Machine-learning estimates, not calculations

With ML-estimated r2SCAN+rVV10, we obtain for the TiSi(001)/Pd(111) interface a work of separation of 4.2 J/m^2. With ML-estimated r2SCAN+rVV10, we obtain for I-42m V3S(110) on Pm-3m ZrRu(110) a work of separation of 3.49 J/m^2. Calculations on Pm-3m LiTl(110) on P63/mmc Tc(10-11) with ML-estimated r2SCAN+rVV10 yield a work of separation of 2.62 J/m^2. Calculations on the PtSn(101̄0)/Ba₂Nb₅O₉(001) interface with ML-estimated r2SCAN+rVV10 yield a work of separation of 1.3 J/m^2.